Machine-learning estimates, not calculations

According to ML-predicted HSE06, the Be_Ga-Ga_i complex in wurtzite GaN (remark: shallow levels aren't counted) has a (+2/0) level measured from the valence band maximum of 2.94 eV.